Calculated results with some random noise added

approximate HSE06 gives C on O's site next to Ta on Hf's site in monoclinic HfO2 (P21/c) an association energy (positive = bound) for (C(O)–Ta(Hf))•••• formed from C(O)••• + Ta(Hf)• of -0.53 eV.